crystal  theory  remark  estimated Tauc gap energy ET [eV]
amorphous (P2O5)0.49(Al2O3)0.27(Ta2O5)0.24  ML-r2SCAN with HSE06's shift  a learned potential made the glass; this method failed a lab check  5.22
amorphous Zr22Ti8Hf3.3O66.7  ML-r2SCAN with HSE06's shift  a learned potential made the glass; this method failed a lab check  4.40
amorphous Hf52Lu19Si18Al11 oxide  ML-r2SCAN with HSE06's shift  a learned potential made the glass; this method failed a lab check  5.72
amorphous Zr20.1Al12.2Y3.6O64  ML-r2SCAN with HSE06's shift  a learned potential made the glass; this method failed a lab check  5.32
amorphous Si83Al14Ta3 oxynitride with 46% N  ML-r2SCAN with HSE06's shift  a learned potential made the glass; this method failed a lab check  4.58
amorphous As88B12 oxynitride with 38% N  ML-r2SCAN with HSE06's shift  a learned potential made the glass; this method failed a lab check  3.36
amorphous La20.3Si19.5O41.5N18.7  ML-r2SCAN with HSE06's shift  a learned potential made the glass; this method failed a lab check  4.21
amorphous Zr61Ge25La14 oxide  ML-r2SCAN with HSE06's shift  a learned potential made the glass; this method failed a lab check  5.24
amorphous AgAsSe (atomic ratio Ag:As:Se = 11:43:46)  ML-r2SCAN with HSE06's shift  a learned potential made the glass; this method failed a lab check  1.02
amorphous GeSiSe (atomic ratio Ge:Si:Se = 43:21:36)  ML-r2SCAN with HSE06's shift  a learned potential made the glass; this method failed a lab check  0.90
amorphous Zr25.5Nb4.6La3O66.9  ML-r2SCAN with HSE06's shift  a learned potential made the glass; this method failed a lab check  4.58
amorphous AlCuSbTe (atomic ratio Al:Cu:Sb:Te = 37:10:14:39)  ML-r2SCAN with HSE06's shift  a learned potential made the glass; this method failed a lab check  1.22
amorphous Sn79Ga14In7 oxide  ML-r2SCAN with HSE06's shift  a learned potential made the glass; this method failed a lab check  2.24
amorphous Al76Ba12Sr12 oxynitride with 20% N  ML-r2SCAN with HSE06's shift  a learned potential made the glass; this method failed a lab check  4.47
amorphous GeSbTeSe (atomic ratio Ge:Sb:Te:Se = 23:58:4:15)  ML-r2SCAN with HSE06's shift  a learned potential made the glass; this method failed a lab check  0.27
amorphous Al23.9Y7.7Zr6.9O61.4  ML-r2SCAN with HSE06's shift  a learned potential made the glass; this method failed a lab check  5.61
amorphous GeSbS (atomic ratio Ge:Sb:S = 13:28:59)  ML-r2SCAN with HSE06's shift  a learned potential made the glass; this method failed a lab check  1.78
amorphous Nb11.6Ta10.1Ti8O70.3  ML-r2SCAN with HSE06's shift  a learned potential made the glass; this method failed a lab check  4.20
amorphous Zr17Te16.3O66.7  ML-r2SCAN with HSE06's shift  a learned potential made the glass; this method failed a lab check  3.90
amorphous Si22.7W8O69.3  ML-r2SCAN with HSE06's shift  a learned potential made the glass; this method failed a lab check  4.60
amorphous Si57Al20Y16N7 oxynitride with 60% N  ML-r2SCAN with HSE06's shift  a learned potential made the glass; this method failed a lab check  4.48
amorphous GeBSe (atomic ratio Ge:B:Se = 52:4:44)  ML-r2SCAN with HSE06's shift  a learned potential made the glass; this method failed a lab check  0.72
amorphous Hf19.3Al7.3Zr4.5Te3.5O65.5  ML-r2SCAN with HSE06's shift  a learned potential made the glass; this method failed a lab check  4.64
amorphous GeSbTe (atomic ratio Ge:Sb:Te = 6:37:57)  ML-r2SCAN with HSE06's shift  a learned potential made the glass; this method failed a lab check  0.64